# Estimates from a network trained on simulations for materials that may not exist (not simulated directly)

At the ML-r²SCAN with HSE06's shift level, amorphous 65TiO2-26GeO2-9HfO2 (mol%) (remark: a learned potential made the glass; this method failed a lab check) shows a predicted Tauc gap of 4.20 eV.
According to ML-r²SCAN with HSE06's shift, amorphous La85Si10Al5 oxynitride with 6% N (remark: a learned potential made the glass; this method failed a lab check) has a predicted Tauc gap of 3.98 eV.
According to ML-r²SCAN with HSE06's shift, amorphous 83.9SiO2-7.5Ga2O3-8.6ZrO2 (mol%) (remark: a learned potential made the glass; this method failed a lab check) has a predicted Tauc gap of 5.94 eV.
At the ML-r²SCAN with HSE06's shift level, amorphous 92.3La2O3-7.7TiO2 (mol%) (remark: a learned potential made the glass; this method failed a lab check) shows a predicted Tauc gap of 4.77 eV.
According to ML-r²SCAN with HSE06's shift, amorphous N60Al24Co16 oxide (remark: a learned potential made the glass; this method failed a lab check) has a predicted Tauc gap of 4.31 eV.
At the ML-r²SCAN with HSE06's shift level, amorphous S54Si29Hf17 oxide (remark: a learned potential made the glass; this method failed a lab check) shows a predicted Tauc gap of 6.33 eV.
According to ML-r²SCAN with HSE06's shift, amorphous W95Zn5 oxide (remark: a learned potential made the glass; this method failed a lab check) has a predicted Tauc gap of 3.96 eV.
At the ML-r²SCAN with HSE06's shift level, amorphous 88.9SiO2-11.1Ta2O5 (mol%) (remark: a learned potential made the glass; this method failed a lab check) shows a predicted Tauc gap of 5.55 eV.
At the ML-r²SCAN with HSE06's shift level, amorphous 65.5SnO2-21.2Al2O3-13.3ZrO2 (mol%) (remark: a learned potential made the glass; this method failed a lab check) shows a predicted Tauc gap of 3.28 eV.
At the ML-r²SCAN with HSE06's shift level, amorphous 80.2SiO2-10.8Na2O-9B2O3 (mol%) (remark: a learned potential made the glass; this method failed a lab check) shows a predicted Tauc gap of 6.89 eV.
According to ML-r²SCAN with HSE06's shift, amorphous Sn19Ge7Zr32Se42 (remark: a learned potential made the glass; this method failed a lab check) has a predicted Tauc gap of 1.58 eV.
According to ML-r²SCAN with HSE06's shift, amorphous 37Al2O3-35.6SiO2-27.4GeO2 (mol%) (remark: a learned potential made the glass; this method failed a lab check) has a predicted Tauc gap of 5.09 eV.